Throughout this document, values are a machine-learned model's estimates of what the named functional would produce, not calculations or measurements. Some random noise has been added.

For the complex binding energy for neutral defects (positive = bound) of phosphorus on the oxygen site adjacent to fluorine on the oxygen site in alpha-aluminium oxide (R-3c, no. 167), surrogate DFT-HSE06 yields 4.98 eV.
The value we adopt for the surrogate DFT-HSE06 cluster binding energy (isolated neutral vacancy and dopants minus the neutral cluster) of a dopant-vacancy complex of composition SiP3V in diamond-cubic germanium is 4.1 eV.
With exchange and correlation described by surrogate DFT-HSE06, the E_bind (neutral pair from neutral constituents, positive if bound) for the Zr_Cd-Sc_i associate in zinc blende cadmium(II) telluride is about 0.4 eV.
The surrogate r2SCAN+rVV10 work of separation (relaxed separated slabs minus the joined interface, per unit area, with the impurity on its preferred side) for Rh(111) deposited over N at 1/2 monolayer coverage on lithium niobate-type LiNbO3(11-20) (remark: this method failed a lab check: a work of adhesion's change between two substrates) is 0.4 J m⁻².
The short answer is that the surrogate DFT-HSE06 neutral binding energy (referenced to the two isolated neutral defects, positive if pairing is favoured) for 1L-WSe2 with O occupying one Se site sitting right next to C substituting for Se is -0.1 eV.
Entry for a Ba–vacancy defect pair (Ba_W–V_W) in 2H-WSe2: surrogate DFT-HSE06 binding energy (positive if they attract) (between neutral defects) = about 1.43 eV.
Evaluating the pairing energy (positive means attraction) for neutral defects for boron at the germanium position complexed with the sulfur interstitial (B_{Ge}–Sᵢ) in zinc-blende SiGe (F4̄3m, no. 216, atomically ordered alloy) with surrogate DFT-HSE06 gives about 1.0 eV.
Next is the Nb_i–F_O pair in C-type yttrium(III) oxide, where surrogate DFT-HSE06 puts the binding energy Eb (positive = bound) for neutral pair from neutral constituents at -0.7 eV.
Applied to Co at an interstitial site placed at the Fe3Si-on-Si(111) interface (remark: an idealized interface), surrogate DFT-r2SCAN gives the segregation energy (best interface site versus semiconductor bulk, negative values favour pile-up) as about -3.1 eV.
Here the E_bind for neutral pair from neutral constituents (energy released on pairing) for a vacancy of Sn next to interstitial Ag in alpha-SnO (P4/nmm) is given by surrogate DFT-HSE06 as 0.75 eV.
In surrogate DFT-HSE06, the binding energy (positive if they attract) (between neutral defects) associated with an interstitial Nb atom complexed with a Zr-for-Ge substitution (Nb_i–Zr_Ge) in zincblende Si0.5Ge0.5 (F-43m, an ordered alloy) is 1.59 eV.
The surrogate DFT-r2SCAN minimum segregation energy (interface minus semiconductor interior, at the most favourable site) for Al substituting for Ge at the interface of Ge(110) with an overlayer of Mo3Ge (remark: an idealized interface) is -0.5 eV.
The predicted bulk-to-interface transfer energy (dopant energy at the best interface site minus that in the semiconductor) for one Pt atom in an interstitial position at the buried interface of HfGe2-covered Si(110) (remark: an idealized interface), using surrogate DFT-r2SCAN, is -2.1 eV.
Applied to Mg on the Si sublattice at the junction of Ag and Si(110) (remark: an idealized interface), surrogate DFT-r2SCAN gives the dopant segregation energy (positive if the dopant prefers the semiconductor interior to every interface site) as -2.6 eV.
The surrogate DFT-HSE06 pairing energy (positive if bound) for neutral pair from neutral constituents for the Sn–Na complex (SnGa–NaGa) in GaAs is about 1.7 eV.
Within surrogate r2SCAN+rVV10, the interfacial work of separation for the CoAl(110)/rhombohedral MoB2-type MoB2(01-12) boundary decorated with S at 3/4 monolayer coverage (remark: this method has passed no lab check, and failed one on pairs that react) comes to 2.9 J m⁻².
Method: surrogate DFT-r2SCAN; property: interface segregation energy (lowest-energy interface site minus semiconductor bulk site); structure: P on the Si sublattice at an interface site in the BaSi/Si(001) stack (remark: an idealized interface); value: about -1.97 eV.
[surrogate DFT-HSE06] The interstitial-to-cluster binding energy for a vacant site bordered by three B in substitutional positions in Si after capturing an extra Mo atom between lattice sites (remark: all defects neutral) is 3.6 eV.
